The following values are all machine-learning estimates of the named functional's results, rather than calculations or measurements. Some random noise has been added.

Estimated incremental interstitial binding energy for diamond cubic Si (Fd-3m) containing the Nb_i defect attached to the vacancy-dopant cluster Al4V (remark: all defects neutral) (surrogate HSE06): 1.8 eV.
Surrogate HSE06 puts the pair binding energy (neutral pair from neutral constituents, energy released on pairing) for In substituting for Si next to a Ge vacancy (In(Si)–V(Ge)) in zincblende Si0.5Ge0.5 (F-43m, long-range-ordered alloy) at 1.5 eV.
With the surrogate HSE06 functional, the binding energy (positive if bound) for neutral defects for a defect pair of a Ba-for-Ge substitution and a Ru-for-Ge substitution (Ba_{Ge}–Ru_{Ge}) in zinc-blende Si0.5Ge0.5 (ordered arrangement of the alloy atoms) works out to about 1.3 eV.
The interstitial binding energy (relative to the existing neutral cluster and a distant neutral interstitial, positive if bound) obtained with surrogate HSE06 for α-germanium containing interstitial Cu attached to the dopant-decorated vacancy C2V is about 3.72 eV.
Surrogate HSE06 | a dopant-vacancy complex of composition AsV in Si with the B interstitial attached (remark: all defects neutral) | binding energy of the added interstitial | 6.7 eV
For the Sb2V complex in Si after capturing a single F interstitial (remark: all defects neutral), the interstitial-to-cluster binding energy expected from surrogate HSE06 is 2.59 eV.
Property: E_b (energy released on pairing) for neutral pair from neutral constituents; system: the tungsten interstitial next to the molybdenum interstitial in diamond cubic silicon (Fd-3m, cubic); surrogate HSE06 value: about 0.80 eV.
The table lists the surrogate HSE06 E_bind for neutral pair from neutral constituents (isolated defects minus complex) for the Ni_Si–Zn_Si complex in zinc-blende Si0.5Ge0.5 (alloy in an ordered configuration) as 0.3 eV.
For substitutional Ge complexed with substitutional Cd in Si (silicon), the binding energy Eb (neutral pair from neutral constituents, energy cost of separating the pair) expected from surrogate HSE06 is 0.3 eV.
The surrogate HSE06 value of the incremental binding energy (separate cluster and interstitial minus the combined complex, all neutral) for the Ni interstitial trapped by a vacant site bordered by one Sn in substitutional positions in diamond cubic Si (Fd-3m) is about 2.55 eV.
Entry for an interstitial Al atom complexed with an interstitial vanadium atom in germanium: surrogate HSE06 pairing energy (neutral defects, positive = bound) = 1.6 eV.
The surrogate HSE06 prediction for the complex binding energy for neutral pair from neutral constituents (energy cost of separating the pair) of a Ba dopant on a Si site neighboring a Ca dopant on a Ge site in zincblende Si0.5Ge0.5 (F-43m, modeled as an ordered alloy) is about 2.77 eV.
For the incremental binding energy (separate cluster and interstitial minus the combined complex, all neutral) for an interstitial Cu atom trapped by a dopant-vacancy complex of composition C4V in diamond-cubic Ge (Fd-3m), the surrogate HSE06 value is 3.00 eV.
For In on Ge's site next to Nb on Ge's site in diamond-cubic Ge (Fd-3m), surrogate HSE06 gives the Eb (neutral defects, > 0 is attractive) as 0.54 eV.
The surrogate HSE06 value of the complex binding energy for neutral pair from neutral constituents (isolated defects minus complex) for an O interstitial defect adjacent to a W interstitial defect in diamond-cubic germanium (Fd-3m) is 0.4 eV.
For the Eb for neutral pair from neutral constituents (energy cost of separating the pair) for Be on Si's site next to interstitial Co in zinc-blende SiGe (F-43m, an ordered alloy), the surrogate HSE06 value is 1.78 eV.
Checked the surrogate HSE06 pair binding energy (> 0 is attractive) for neutral pair from neutral constituents for Bi_Si–Fe_Ge in zinc-blende GeSi (ordered arrangement of the alloy atoms) and got 1.5 eV.
In the surrogate HSE06 description of the vacancy-dopant cluster SSnV in Ge (remark: all defects neutral), the overall binding energy is about 2.7 eV.
